# Predictions of a model fitted to DFT for real and hypothetical materials

ML-r2SCAN predicts that O2P3 [Fm-3, #202] has an energy of cohesion of 4.25 eV per atom.
ML-r2SCAN gives CuRh2Sr5 [I4/mcm, #140] an imaginary part of the relative permittivity at 633 nm of 14.9.